Estimates, from a fitted model

# ML-estimated volume per atom [Å³/atom]; ML-estimated Debye θ [K]
Sr-Y compound Sr$_{6}$Y$_{23}$ (#225) 38, 200
Er$_{14}$Nb$_{5}$Ag$_{4}$Te$_{8}$ (erbium niobium silver telluride) 25, 210
Na$_{2}$Ge$_{3}$H$_{2}$O$_{8}$ 12.2, 400
PrNi$_{4}$P$_{2}$ (praseodymium nickel phosphide) 13.7, 410
CuAlTe (copper aluminum telluride) 22, 210
AgPPbSe$_{3}$ 25, 160
KH4SeNO4 12.2, 260
Sm$_{2}$SeBr$_{4}$ (#15) 29, 180
Be4Bi3KO9 13.6, 320
C$_{10}$H$_{11}$MoO$_{2}$ 10.2, 280
Nd-Ti-Rh compound Nd$_{3}$Ti$_{13}$Rh$_{2}$ 19.4, 250